Machine-learning estimates, not calculations

Compound; Space group; System; Functional; Remark; Result
InP; -; Lu substituting for In complexed with Mn substituting for In (Lu_{In}–Mn_{In}); estimated HSE; -; association energy (Lu_{In}⁰ + Mn_{In}⁰ → (Lu_{In}–Mn_{In})⁰, isolated defects minus complex) 0.09 eV
InGaZnO₄; P2/m; Ag substituting for Zn complexed with Zr substituting for Ga (Ag_{Zn}–Zr_{Ga}), long-range-ordered alloy; ML-predicted HSE; shallow levels aren't counted; trap level E_t − E_v (+1/0) 0.63 eV
cassiterite (SnO₂); -; Mg substituting for Sn complexed with Cl at an interstitial site (Mg_{Sn}–Clᵢ); ML-HSE; -; association energy (Mg_{Sn}⁺¹ + Clᵢ⁺¹ → (Mg_{Sn}–Clᵢ)⁺², isolated defects minus complex) 1.32 eV
hafnon (HfSiO₄); -; Ba substituting for Si complexed with Zn substituting for Hf (Ba_{Si}–Zn_{Hf}); ML-estimated HSE; shallow levels aren't counted; trap level E_t − E_v (-3/-4) 3.89 eV
4H-SiC; P6₃mc; interstitial C complexed with Fe at an interstitial site (Cᵢ–Feᵢ); surrogate HSE; shallow levels aren't counted; trap level E_t − E_v (+1/0) 1.77 eV
ZnO; -; Mn substituting for Zn complexed with Mo substituting for Zn (Mn_{Zn}–Mo_{Zn}); ML-estimated HSE; -; association energy (E_F at the VBM, isolated defects minus complex) -1.24 eV
ZnTe; F-43m; H migration by the interstitial mechanism, zinc-blende, charge +1; surrogate r²SCAN; -; migration barrier 0.5 eV
cubic Y₂O₃; Ia-3; Zn substituting for Y complexed with Cu at an interstitial site (Zn_{Y}–Cuᵢ); ML-estimated HSE; shallow levels aren't counted; trap level E_t − E_v (0/-2) 4.86 eV
m-HfO₂; -; Be substituting for Hf complexed with interstitial O (Be_{Hf}–Oᵢ); surrogate HSE; -; association energy (neutral defects, isolated defects minus complex) 1.93 eV
fluorite CaF₂; -; Cu substituting for Ca complexed with Ti substituting for Ca (Cu_{Ca}–Ti_{Ca}); surrogate HSE; -; association energy (Cu_{Ca}⁻¹ + Ti_{Ca}⁺² → (Cu_{Ca}–Ti_{Ca})⁺¹, isolated defects minus complex) 1.3 eV
bixbyite In₂O₃; Ia-3; Ca substituting for In complexed with Ti substituting for In (Ca_{In}–Ti_{In}); ML-predicted HSE; shallow levels aren't counted; donor ionization energy (+1/0) 2.23 eV
diamond cubic Si; Fd-3m; Sc on Si's site next to interstitial Cl; ML-estimated HSE; -; association energy (E_F at midgap, isolated defects minus complex) 1.12 eV
cubic CeO₂; -; Te substituting for O complexed with a vacant Ce site (Te_{O}–Va_{Ce}); surrogate HSE; shallow levels aren't counted; trap depth E_c − E_t (0/-2) 1.38 eV
GaSb; -; interstitial Pt (Ptᵢ) diffusion, 2+ charge state; ML-HSE; -; migration barrier 0.84 eV
2H-WS₂; -; Y substituting for W complexed with Li at an interstitial site (Y_{W}–Liᵢ); ML-HSE; -; association energy (Y_{W}⁻² + Liᵢ⁺¹ → (Y_{W}–Liᵢ)⁻¹, isolated defects minus complex) 1.01 eV
cubic Sc₂O₃; Ia-3; Mg substituting for Sc complexed with P substituting for Sc (Mg_{Sc}–P_{Sc}); ML-predicted HSE; shallow levels aren't counted; trap level E_t − E_v (+1/-1) 4.12 eV
α-quartz SiO₂; -; C substituting for O complexed with Fe substituting for Si (C_{O}–Fe_{Si}); ML-HSE; shallow levels aren't counted; trap level E_t − E_v (-1/-2) 6.18 eV
GaN; -; Li substituting for Ga complexed with Sr substituting for Ga (Li_{Ga}–Sr_{Ga}); estimated HSE; shallow levels aren't counted; trap level E_t − E_v (-2/-3) 2.2 eV
Si₂N₂O; Cmc2₁; Te substituting for O complexed with Na at an interstitial site (Te_{O}–Naᵢ); estimated HSE; -; association energy (Te_{O}⁰ + Naᵢ⁺¹ → (Te_{O}–Naᵢ)⁺¹, isolated defects minus complex) 0.43 eV
alpha-Al2O3; R-3c; Sr on Al's site next to W on Al's site; ML-predicted HSE; -; association energy (Sr_{Al}⁻¹ + W_{Al}⁺³ → (Sr_{Al}–W_{Al})⁺², isolated defects minus complex) 1.58 eV
AlN; -; Be substituting for Al complexed with interstitial N (Be_{Al}–Nᵢ); surrogate HSE; -; association energy (E_F at the VBM, isolated defects minus complex) 2.41 eV
LaAlO₃; R-3c; interstitial Si (Siᵢ) diffusion, rhombohedral, 4+ charge state; ML-estimated r²SCAN; -; migration barrier 2.19 eV
ZrSiO₄; I4₁/amd; interstitial Fe (Feᵢ) diffusion, zircon-type, 2+ charge state; ML-r²SCAN; -; migration barrier 0.48 eV
ordered Hf₀.₅Zr₀.₅O₂; Pc; Fe substituting for Hf complexed with H at an interstitial site (Fe_{Hf}–Hᵢ), long-range-ordered alloy; ML-predicted HSE; shallow levels aren't counted; trap level E_t − E_v (+2/+1) 0.56 eV
ZrO₂; P4₂/nmc; interstitial He (Heᵢ) diffusion, tetragonal, neutral charge state; ML-estimated r²SCAN; -; migration barrier 1.32 eV
β-Si₃N₄; -; Na substituting for Si complexed with Na substituting for Si (Na_{Si}–Na_{Si}); ML-HSE; shallow levels aren't counted; trap level E_t − E_v (-4/-5) 3.31 eV
anatase TiO₂; -; C substituting for O complexed with Sc substituting for Ti (C_{O}–Sc_{Ti}); ML-estimated HSE; -; association energy (Fermi level at the host's own trapped hole's level, isolated defects minus complex) 0.32 eV
h-BN; P6₃/mmc; B antisite on the N site complexed with Sc substituting for B (B_{N}–Sc_{B}); estimated HSE; -; association energy (B_{N}⁺¹ + Sc_{B}⁺¹ + h⁺ → (B_{N}–Sc_{B})⁺³, isolated defects minus complex) 3.12 eV
Ge; -; substitutional N dopant complexed with Cr at an interstitial site (N_{Ge}–Crᵢ); ML-predicted HSE; -; association energy (neutral defects, isolated defects minus complex) 2.01 eV
cuprite Cu₂O; -; Cl substituting for O complexed with Cl substituting for O (Cl_{O}–Cl_{O}); surrogate HSE; -; association energy (Cl_{O}⁻¹ + Cl_{O}⁻¹ → (Cl_{O}–Cl_{O})⁻², isolated defects minus complex) -0.42 eV
Y₃Al₅O₁₂; Ia-3d; interstitial Zr (Zrᵢ) diffusion, garnet, 4+ charge state; estimated r²SCAN; -; migration barrier 1.52 eV
alpha-quartz GeO₂; -; Be substituting for Ge complexed with Si substituting for O (Be_{Ge}–Si_{O}); surrogate HSE; shallow levels aren't counted; acceptor ionization energy (0/-1) 4.54 eV